Machine-learning estimates, not calculations

With estimated HSE06, we obtain for F on O's site next to interstitial O in alpha-Al2O3 a binding energy (positive if they attract) (Fermi level at the conduction band's bottom) of 1.06 eV.

With ML-predicted r2SCAN, we obtain for the 0 state of Te on the O site paired with a O vacancy in HfO2 (monoclinic) a migration barrier of 3.32 eV.